Estimates for ideal, clean interfaces

formula & functional & remark & work of separation [J/m²] \\
\hline
Fm-3m Fe3Al(100) on Pm-3m Fe4N(110) & surrogate r2SCAN+rVV10 & - & 4.54 \\
Cu₂ZnGeS₄(110) [I4̄2m]/Hf₂N₂S(011̄1) [P3̄m1] stack & surrogate r2SCAN+rVV10 & - & 0.63 \\
TiC(100) [Fm3̄m]/VTc(111) [Pm3̄m] stack & surrogate r2SCAN+rVV10 & - & 3.27 \\
Pnma Ni2Si(001) on P4/nmm LaOF(100) & surrogate r2SCAN+rVV10 & this method failed a lab check: work of separation & 1.05 \\
Te(101̄0) [P3₁21]/RbSmSe₂(101̄4) [R3̄m] stack & surrogate r2SCAN+rVV10 & - & 0.37 \\
ZrN(100) [Fm3̄m]/HfSi(110) [Pnma] stack & surrogate r2SCAN+rVV10 & - & 1.93 \\
RuSb₂(101) [Pnnm]/CaSe(100) [Fm3̄m] stack & surrogate r2SCAN+rVV10 & - & 0.61 \\
PtCoO₂(112̄0) [R3̄m]/MgAg(100) [Pm3̄m] stack & surrogate r2SCAN+rVV10 & - & 2.98 \\